Read every value below as a machine-learned estimate of what the stated method would give, not as a calculation or measurement. Some random noise has been added.

The predicted defect-pair binding energy for the first-neighbour pair formed by Se substituting for Ge and Cd at a site normally held by Ge in Ge (remark: all defects neutral), using ML-HSE06, is 1.6 eV.
ML-HSE06 pair stabilization energy (energy saved by combining two neutral defects into a neutral complex) for a monovacancy and one Ti atom in an interstitial position in adjacent positions in the Si (Fd-3m) lattice: 2.6 eV.
For the separation energy per unit area (after relaxation, impurity kept on the side that minimizes the energy) for Pd(111) deposited over B at an areal density of 12.4 nm^-2 on rock salt-type TiN(110) (remark: this method has passed no lab check, and failed one on pairs that react), the ML-r2SCAN+rVV10 value is 4.2 J/m².
This section concerns the Cd_C substitutional defect and interstitial Fe side by side in C, whose pair binding energy (neutral charge states, negative if unbound) in ML-HSE06 is 5.82 eV.
The table lists the ML-r2SCAN energy of segregation (dopant at the optimal interface site minus dopant in the semiconductor) for an interface between VB and Ge(001) containing the Au interstitial (remark: an idealized interface) as about -2.34 eV.
The defect-defect binding energy for one Sb atom in place of a host N atom and an interstitial Cu atom side by side in bulk hexagonal BN (remark: all defects neutral), according to ML-HSE06, is 0.9 eV.
For the Ba_Si substitutional defect and an interstitial Cu atom on neighbouring sites in SiGe, ordered as zinc blende (the real alloy is random), we find the ML-HSE06 pair dissociation energy (energy needed to split the neutral pair into isolated neutral defects) to be 2.2 eV.
As for the S2V cluster in silicon with one Pt atom in an interstitial position attached (remark: all defects neutral), the interstitial trapping energy with ML-HSE06 comes out at 3.12 eV.
For the TiPdGe/SiGe(001) interface with the B_i defect (remark: an idealized interface), the segregation energy expected from ML-r2SCAN is about -3.3 eV.
